Machine-learning estimates, not calculations

With ML-r2SCAN+rVV10, we obtain for Fm-3m PtIn2(110) on Fm-3m LaMg3(111) a work of separation of 2.3 J/m^2.
Calculations on tetragonal InGaAs$_{2}$ (100) [zincblende (110)] deposited on orthorhombic ScAlO$_{3}$ (100) with ML-r2SCAN+rVV10 yield a work of separation of 0.6 J/m^2.
With ML-r2SCAN+rVV10, we obtain for cubic ZrRu (110) deposited on marcasite-type OsSb$_{2}$ (010) (remark: this method failed a lab check: work of separation) a work of separation of 2.5 J/m^2.
Calculations on trigonal PtSe$_{2}$ (0001) deposited on L12 NbIr$_{3}$ (111) with ML-r2SCAN+rVV10 yield a work of separation of 1.9 J/m^2.
Calculations on P4/mmm MnIr(110) on Pnma Ru2Si(001) with ML-r2SCAN+rVV10 yield a work of separation of 4.5 J/m^2.
With ML-r2SCAN+rVV10, we obtain for orthorhombic BaZnOS (010) deposited on tetragonal KN$_{3}$ (001) a work of separation of 0.5 J/m^2.
With ML-r2SCAN+rVV10, we obtain for cubic Fe (100) deposited on tetragonal Bi$_{2}$O$_{2}$Te (101) (remark: this method failed a lab check: work of separation) a work of separation of 1.6 J/m^2.
With ML-r2SCAN+rVV10, we obtain for hexagonal Be (10$\bar{1}$1) deposited on hexagonal NiAs (10$\bar{1}$0) a work of separation of 1.9 J/m^2.
With ML-r2SCAN+rVV10, we obtain for I4/mmm TiH2(101) on Pnma MoO3(100) (remark: this method failed a lab check: work of separation) a work of separation of 1.7 J/m^2.
With ML-r2SCAN+rVV10, we obtain for rhombohedral CdCl$_{2}$ (0001) deposited on monoclinic LaNbO$_{4}$ (22$\bar{1}$) a work of separation of 0.6 J/m^2.
With ML-r2SCAN+rVV10, we obtain for Im-3m Mo(111) on Fddd TiGe2(010) a work of separation of 4 J/m^2.
Calculations on P42/ncm AuI(001) on Fm-3m CaSe(100) with ML-r2SCAN+rVV10 yield a work of separation of 0.3 J/m^2.
Calculations on Im-3m Ta(110) on Imma BaAg2(011) with ML-r2SCAN+rVV10 yield a work of separation of 1.9 J/m^2.
Calculations on P4/mcc NbTe4(100) on R-3m KErS2(10-14) with ML-r2SCAN+rVV10 (remark: this method failed a lab check: work of separation) yield a work of separation of 0.4 J/m^2.
With ML-r2SCAN+rVV10, we obtain for hexagonal LaGa$_{2}$ (10$\bar{1}$1) deposited on cubic BeSe (110) (remark: this method failed a lab check: work of separation) a work of separation of 0.8 J/m^2.
Calculations on Im-3m Mo(110) on F-43m BN(100) with ML-r2SCAN+rVV10 (remark: this method failed a lab check: work of separation) yield a work of separation of 3.9 J/m^2.
Calculations on hexagonal Y$_{5}$Ge$_{3}$ (0001) deposited on rhombohedral Bi$_{2}$Te$_{2}$S (0001) with ML-r2SCAN+rVV10 (remark: this method failed a lab check: work of separation) yield a work of separation of 1.9 J/m^2.
With ML-r2SCAN+rVV10, we obtain for hexagonal AlB$_{2}$ (10$\bar{1}$1) deposited on orthorhombic PtGe$_{2}$ (110) a work of separation of 1.9 J/m^2.
Calculations on Cr (110) on a NiSi (011) substrate with ML-r2SCAN+rVV10 (remark: this method has passed no lab check, and failed one on pairs that react) yield a work of separation of 3.8 J/m^2.
Calculations on trigonal Ti$_{2}$O (01$\bar{1}$1) deposited on hexagonal NiSb (10$\bar{1}$1) with ML-r2SCAN+rVV10 yield a work of separation of 2.9 J/m^2.
With ML-r2SCAN+rVV10, we obtain for P63/mmc VP(10-10) on F-43m CuI(100) (remark: this method failed a lab check: work of separation) a work of separation of 1 J/m^2.
Calculations on P4/mmm BaNb7O9(001) on I4/mmm Ba2ZnN2(001) with ML-r2SCAN+rVV10 (remark: this method failed a lab check: work of separation) yield a work of separation of 2.7 J/m^2.
Calculations on orthorhombic RuAs$_{2}$ (101) deposited on cubic NaF (100) with ML-r2SCAN+rVV10 yield a work of separation of 0.4 J/m^2.
Calculations on hexagonal Tm (0001) deposited on cubic InSb (111)A with ML-r2SCAN+rVV10 (remark: this method failed a lab check: work of separation) yield a work of separation of 2.2 J/m^2.
Calculations on I4/mcm Nb5Si3(110) on C2/m HgCdO2(11-1) with ML-r2SCAN+rVV10 (remark: this method failed a lab check: work of separation) yield a work of separation of 4 J/m^2.
With ML-r2SCAN+rVV10, we obtain for P63/mmc Ru(10-11) on R-3m B(10-11) (remark: this method failed a lab check: work of separation) a work of separation of 4.5 J/m^2.
Calculations on Pnnm CrB4(100) on Fd-3m SrPd2(100) with ML-r2SCAN+rVV10 yield a work of separation of 3.4 J/m^2.
With ML-r2SCAN+rVV10, we obtain for cubic CoSi$_{2}$ (111) deposited on monoclinic TaTe$_{2}$ (20$\bar{1}$) a work of separation of 0.7 J/m^2.
With ML-r2SCAN+rVV10, we obtain for trigonal Nd$_{2}$O$_{2}$Se (0001) deposited on PbFCl-type NdOCl (001) a work of separation of 0.6 J/m^2.
Calculations on Fm-3m Rh2P(110) on F-43m ScPtSb(110) with ML-r2SCAN+rVV10 (remark: this method failed a lab check: work of separation) yield a work of separation of 2.5 J/m^2.
Calculations on orthorhombic MoP$_{2}$ (111) deposited on rhombohedral InGaZnO$_{4}$ (11$\bar{2}$0) with ML-r2SCAN+rVV10 (remark: this method failed a lab check: work of separation) yield a work of separation of 1.3 J/m^2.
With ML-r2SCAN+rVV10, we obtain for cubic CoSi$_{2}$ (110) deposited on cubic MgSe (100) (remark: this method failed a lab check: work of separation) a work of separation of 0.6 J/m^2.